Compound & Space group & System & Theory & Remark & Result \\
\hline
B2 Ga3 Mg4 & #12 & - & ML-r2SCAN & - & Poisson's ratio 0.266 \\
F5 Mn2 O1 & #1 & - & ML-r2SCAN+U & - & logarithmic volume derivative of the magnetic moment 0.05 \\
ordered Cd0.8Mg0.2S & #82 & In_Cd, under the most favorable growth conditions for the defect & ML-r2SCAN+rVV10 with HSE06 band edges & further charges may be stable & defect formation energy ΔHD,q (q = 0, EF = EV) 0.72 eV \\
Ba1 Bi2 O6 Pt1 & #145 & - & ML-r2SCAN shifted to the HSE06 gap & - & refractive index extrapolated to infinite wavelength 2.38 \\